amorphous Co74Ca18Al8 oxide by ML-r2SCAN with HSE06's shift (remark: a learned potential made the glass; this method failed a lab check) => estimated Tauc bandgap Eg 3.75 eV
amorphous La₀.₈₃Mg₀.₁₁Hf₀.₀₆O₁.₄₇₅ by ML-r2SCAN with HSE06's shift (remark: a learned potential made the glass; this method failed a lab check) => estimated Tauc bandgap Eg 4.95 eV
amorphous Hf76Zr15Ti9 oxide by ML-r2SCAN with HSE06's shift (remark: a learned potential made the glass; this method failed a lab check) => estimated Tauc bandgap Eg 4.48 eV
amorphous Ge₀.₂₇As₀.₄₆Te₀.₀₄S₀.₂₃ by ML-r2SCAN with HSE06's shift (remark: a learned potential made the glass; this method failed a lab check) => estimated Tauc bandgap Eg 0.87 eV
amorphous Ge₀.₀₉Sb₀.₃₁Se₀.₆ by ML-r2SCAN with HSE06's shift (remark: a learned potential made the glass; this method failed a lab check) => estimated Tauc bandgap Eg 1.45 eV
amorphous As63Ge7Te30 by ML-r2SCAN with HSE06's shift (remark: a learned potential made the glass; this method failed a lab check) => estimated Tauc bandgap Eg 0.69 eV
amorphous Al₀.₄₁Zr₀.₃₃Si₀.₂Hf₀.₀₆O₁.₇₉₅ by ML-r2SCAN with HSE06's shift (remark: a learned potential made the glass; this method failed a lab check) => estimated Tauc bandgap Eg 5.53 eV
amorphous Zn₀.₅₈Ge₀.₁₉Ga₀.₁₄P₀.₀₉O₁.₃₉₅ by ML-r2SCAN with HSE06's shift (remark: a learned potential made the glass; this method failed a lab check) => estimated Tauc bandgap Eg 3.27 eV
amorphous Zr74Ta26 oxide by ML-r2SCAN with HSE06's shift (remark: a learned potential made the glass; this method failed a lab check) => estimated Tauc bandgap Eg 4.87 eV
amorphous Si88La12 oxynitride with 59% N by ML-r2SCAN with HSE06's shift (remark: a learned potential made the glass; this method failed a lab check) => estimated Tauc bandgap Eg 4.77 eV
amorphous Si69B12P10Y9 oxide by ML-r2SCAN with HSE06's shift (remark: a learned potential made the glass; this method failed a lab check) => estimated Tauc bandgap Eg 7.01 eV
amorphous Ge₀.₂₄As₀.₃Te₀.₄₆ by ML-r2SCAN with HSE06's shift (remark: a learned potential made the glass; this method failed a lab check) => estimated Tauc bandgap Eg 0.63 eV
amorphous As39B12Se33S16 by ML-r2SCAN with HSE06's shift (remark: a learned potential made the glass; this method failed a lab check) => estimated Tauc bandgap Eg 1.63 eV
amorphous Si₀.₅₁As₀.₀₈Se₀.₄₁ by ML-r2SCAN with HSE06's shift (remark: a learned potential made the glass; this method failed a lab check) => estimated Tauc bandgap Eg 1.84 eV
amorphous Hf59Pb41 oxide by ML-r2SCAN with HSE06's shift (remark: a learned potential made the glass; this method failed a lab check) => estimated Tauc bandgap Eg 3.38 eV
amorphous Nb₀.₆₄Y₀.₂₅Al₀.₁₁O₂.₁₄ by ML-r2SCAN with HSE06's shift (remark: a learned potential made the glass; this method failed a lab check) => estimated Tauc bandgap Eg 4.35 eV
amorphous Sn₀.₄₈Al₀.₂₆In₀.₁₆Ga₀.₁O₁.₇₄ by ML-r2SCAN with HSE06's shift (remark: a learned potential made the glass; this method failed a lab check) => estimated Tauc bandgap Eg 2.71 eV
amorphous Ge₀.₄₉Si₀.₁₃Te₀.₂₂S₀.₁₆ by ML-r2SCAN with HSE06's shift (remark: a learned potential made the glass; this method failed a lab check) => estimated Tauc bandgap Eg 0.60 eV
amorphous Al₀.₈₂W₀.₁₈O₁.₇₇ by ML-r2SCAN with HSE06's shift (remark: a learned potential made the glass; this method failed a lab check) => estimated Tauc bandgap Eg 4.35 eV
amorphous TiSiScOxNy (Ti:Si:Sc = 57:32:11, O:N = 50:50) by ML-r2SCAN with HSE06's shift (remark: a learned potential made the glass; this method failed a lab check) => estimated Tauc bandgap Eg 3.19 eV
amorphous Si43Se57 by ML-r2SCAN with HSE06's shift (remark: a learned potential made the glass; this method failed a lab check) => estimated Tauc bandgap Eg 2.27 eV
amorphous P₀.₆₃Si₀.₂₈Sn₀.₀₉O₂.₃₁₅ by ML-r2SCAN with HSE06's shift (remark: a learned potential made the glass; this method failed a lab check) => estimated Tauc bandgap Eg 5.59 eV
amorphous Si₀.₆₂La₀.₃₁Al₀.₀₇O₁.₈₁ by ML-r2SCAN with HSE06's shift (remark: a learned potential made the glass; this method failed a lab check) => estimated Tauc bandgap Eg 6.53 eV
amorphous Ta₀.₇₉Al₀.₂₁O₂.₂₉ by ML-r2SCAN with HSE06's shift (remark: a learned potential made the glass; this method failed a lab check) => estimated Tauc bandgap Eg 4.75 eV
amorphous In₀.₁Sb₀.₀₅Se₀.₈₅ by ML-r2SCAN with HSE06's shift (remark: a learned potential made the glass; this method failed a lab check) => estimated Tauc bandgap Eg 1.25 eV
amorphous Ta₀.₄₆Ti₀.₂Ba₀.₁₉Ge₀.₁₅O₂.₀₄ by ML-r2SCAN with HSE06's shift (remark: a learned potential made the glass; this method failed a lab check) => estimated Tauc bandgap Eg 4.51 eV
amorphous Mg₀.₀₈Sb₀.₃S₀.₆₂ by ML-r2SCAN with HSE06's shift (remark: a learned potential made the glass; this method failed a lab check) => estimated Tauc bandgap Eg 1.75 eV
amorphous In69Ge31 oxide by ML-r2SCAN with HSE06's shift (remark: a learned potential made the glass; this method failed a lab check) => estimated Tauc bandgap Eg 2.46 eV
amorphous Lu22S47Se31 by ML-r2SCAN with HSE06's shift (remark: a learned potential made the glass; this method failed a lab check) => estimated Tauc bandgap Eg 1.98 eV
amorphous In₀.₂₆Sb₀.₂Se₀.₂₃S₀.₃₁ by ML-r2SCAN with HSE06's shift (remark: a learned potential made the glass; this method failed a lab check) => estimated Tauc bandgap Eg 1.06 eV
amorphous Mg₀.₀₈Sb₀.₂Te₀.₇₂ by ML-r2SCAN with HSE06's shift (remark: a learned potential made the glass; this method failed a lab check) => estimated Tauc bandgap Eg 0.66 eV
amorphous La₀.₄₆Si₀.₃₈Y₀.₁₆O₁.₆₉ by ML-r2SCAN with HSE06's shift (remark: a learned potential made the glass; this method failed a lab check) => estimated Tauc bandgap Eg 5.99 eV